The numbers that follow are not calculations or measurements: all are machine-learned estimates of what the specified method would give. Some random noise has been added.

Checked the ML-predicted HSE06 neutral-interstitial binding energy for the dopant-decorated vacancy Te3V in diamond cubic Si (Fd-3m) after capturing B at an interstitial site and got 1.8 eV.
ML-predicted HSE06 predicts the binding energy E_b (neutral pair from neutral constituents, energy released on pairing) for the Pd-Sc pair (Pd_{i}–Sc_{i}) in zinc-blende Si0.5Ge0.5 (alloy in an ordered configuration) to be 1.2 eV.
This section concerns the Cr(110)/N-ended antiperovskite-structured Ti3AlN(001) interface after the addition of B at a coverage of 2/3 ML (remark: this method has passed no lab check, and failed one on pairs that react), whose relaxed work of separation (cost per unit area of detaching the film, with the impurity on the more favourable face) in ML-predicted r2SCAN+rVV10 is 4.2 J m-2.
Here the segregation energy (final minus initial energy as the dopant leaves the semiconductor interior for the best interface site) for one Sc atom in an interstitial position at the Nb3In/Si(111) interface (remark: an idealized interface) is given by ML-predicted r2SCAN as about -2.5 eV.
Result for the nearest-neighbour pair of Fe substituting for W and an extra Cr atom on the monolayer in 1L-WSe2, ML-predicted HSE06 level, neutral-pair binding energy (positive when the pair is more stable than its separate neutral parts): 3.2 eV.
Entry for a single Mo interstitial at the interface of Si(001) with an overlayer of a-SiO1.22N0.52 (remark: an idealized interface; a learned potential made the glass): ML-predicted r2SCAN segregation energy per dopant atom = -0.2 eV.
The ML-predicted r2SCAN relaxed interfacial work of separation for a film of Bi(0001) on MnP-structured PtSi(111) with Al at 10.5 atoms per nm² at the interface (remark: not checked against measurements) is 0.7 J m-2.
Within the ML-predicted r2SCAN approximation, the segregation energy (dopant energy at the best interface site minus that inside the semiconductor) for an interface between Pd2As and Si(001) containing a single vanadium interstitial (remark: an idealized interface) takes the value -2.1 eV.
